Estimates for ideal, clean interfaces

Crystal & Method & Remark & Work of separation [J/m²] \\
\hline
NbSe$_{2}$(0001) grown on Ir$_{2}$Si(001) & ML-predicted r2SCAN+rVV10 & - & 1.28 \\
P42/mnm IrO2(110) on Pm-3m ScPt3(100) & ML-predicted r2SCAN+rVV10 & - & 3.55 \\
TaS$_{3}$(10-1) grown on Pd$_{20}$Te$_{7}$(11-20) & ML-predicted r2SCAN+rVV10 & - & 0.72 \\
TaSi$_{2}$(10-11) grown on TlAgTe(100) & ML-predicted r2SCAN+rVV10 & this method failed a lab check: work of separation & 1.14 \\